Within ML-r²SCAN+rVV10, amorphous In76Ga19Zn5 oxide (remark: a learned potential made the glass) is found to have a ρ of 6.58 g/cc.

Within ML-r2SCAN, Pt and O on each other's sites in Pt2O in I4/mmm (charge: 0) is found to have a swap energy ΔE_swap for two nearby atoms of 2.60 eV.

In3PS2 in Immm was studied in ML-HSE06, where its estimated band-gap energy equals 0.00 eV.

IrTe2 on Ge(111) was studied in ML-r²SCAN with HSE06 band edges (remark: this method failed a lab check), where its Schottky barrier height for electrons equals 0.63 eV.

the interface of InxGa1−xAs (x = 0.875) with In0.5Al0.5As0.5625P0.4375 on In0.625Al0.375As(001) was studied in ML-HSE06 + spin-orbit coupling (remark: this method failed a lab check), where its valence band lineup (In0.875Ga0.125As measured from In0.5Al0.5As0.5625P0.4375) equals 0.41 eV.

Within ML-r²SCAN+rVV10 with HSE06 band edges, the LaOCl (001)–AgMg (110) interface is found to have a Schottky barrier height for electrons of 1.27 eV.

Within ML-r2SCAN, In2Ag3Y in P-3m1 is found to have an elastic shear modulus of 21.2 GPa.

Ca2Cu2Sn in Cmmm was studied in ML-r2SCAN, where its estimated band-gap energy equals 0.00 eV.